Values estimated by a neural network (not first-principles results):

[ML-r²SCAN+rVV10] I4/mcm Zr2Si(101) on P63/mmc MoTe2(0001) (remark: this method failed a lab check): work of separation W_sep = 1.0 J m-2
[ML-r²SCAN+rVV10] cubic V₃Ge(110) deposited on orthorhombic K₂S₃(010) (remark: this method failed a lab check): work of separation W_sep = 3.8 J m-2
[ML-r²SCAN+rVV10] R-3m Bi2Te2Se(0001) on P-3m1 La2O3(0001) (remark: this method failed a lab check): work of separation W_sep = 0.3 J m-2
[ML-r²SCAN+rVV10] fcc Cu(110) deposited on rock-salt MgO(100) (remark: this method failed a lab check): work of separation W_sep = 0.9 J m-2
[ML-r²SCAN+rVV10] hexagonal WN(0001) deposited on α-CdP₂(110) (remark: this method failed a lab check): work of separation W_sep = 2.8 J m-2
[ML-r²SCAN+rVV10] tetragonal HfO₂(100) deposited on hexagonal GaN(101̄0) (remark: this method failed a lab check): work of separation W_sep = 1.8 J m-2
[ML-r²SCAN+rVV10] trigonal CaO₂H₂(0001) deposited on hexagonal CaAgAs(101̄0) (remark: this method failed a lab check): work of separation W_sep = 0.8 J m-2
[ML-r²SCAN+rVV10] P63/mmc Zr(10-10) on P63mc CdS(11-20) (remark: this method failed a lab check): work of separation W_sep = 2.5 J m-2
[ML-r²SCAN+rVV10] cubic RbHgF₃(110) deposited on orthorhombic CoB(001), coincidence cell 3 (remark: this method failed a lab check): work of separation W_sep = 2.0 J m-2
[ML-r²SCAN+rVV10] cubic Ge(111) deposited on orthorhombic AuSn₄(010) (remark: this method failed a lab check): work of separation W_sep = 1.4 J m-2
[ML-r²SCAN+rVV10] cubic ZrRu(110) deposited on α-BaCu₂S₂(100), coincidence cell 3 (remark: this method failed a lab check): work of separation W_sep = 2.8 J m-2
[ML-r²SCAN+rVV10] B2 PrMg(110) deposited on TiO₂(112) [I4₁/amd] (remark: this method failed a lab check): work of separation W_sep = 2.1 J m-2